| compound | space group | case | theory | remark | result |
|---|---|---|---|---|---|
| iridium cobalt phosphide IrCoP | P-62m, hexagonal | (11-21) surface | an ML model of the study of adsorption in HSE06+D4 (starting from r²SCAN's structures) | - | adsorption energy of O by HSE06+D4 0.06 eV |
| lanthanum iridium gallium germanide La2Ir4Ga3Ge | P-4m2, tetragonal | - | ML-r2SCAN | - | bulk modulus 150 GPa |
| titanium niobium indium germanide Ti6NbIn3Ge4 | Amm2, orthorhombic | Ti diffusion via vacancies, path: the easiest | ML-r²SCAN on a learned potential's paths | - | migration barrier 1.78 eV |
| Ca2Cu(OH)6 | P21/c | - | ML-r²SCAN and HSE06 | - | electronic permittivity 2.91 |
| calcium rhodium telluride Ca3Rh4Te13 | Pm-3n, cubic | - | ML-r2SCAN | - | formation energy -0.73 eV per atom |
| β-(Al0.25Ga0.75)2O3/β-Al0.5In0.25Ga1.25O3 interface on β-Al0.75Ga1.25O3(−201) | - | - | an ML model of a dielectric-dependent hybrid + SOC | this method failed a lab check | electron barrier from the first layer into the second -0.12 eV |
| Y4MnGeSe3O5 | C2/m | at 300 K | ML-r²SCAN+U | - | isotopically pure lattice thermal conductivity 1.88 W/(m K) |
| zirconium nitride fluoride (ZrNF) | Pmmn, orthorhombic | - | ML-r2SCAN | - | electronic permittivity by r2SCAN 5.23 |
| amorphous P73B8Cu13Ni6 | - | - | ML-r2SCAN | a learned potential made the glass | formation energy 0.00 eV/atom |
| La-Ti-Al compound LaTi4Al8 | I4/mmm, tetragonal | - | ML-PBEsol | - | resistivity at 300 K 50 μΩ cm |
| zinc metasilicate (100) (C2/c)/TaRuSb(110) (F-43m) interface | - | - | ML-r²SCAN+rVV10 with HSE06 band edges | - | valence offset (film less substrate) -3.63 eV |
| film of dysprosium dihydride (111) (Fm-3m) on Mg2NF(001) (I4_1/amd) | - | - | ML-r²SCAN+rVV10 with HSE06 band edges | this method failed a lab check; 4f levels left out | electron barrier 1.04 eV |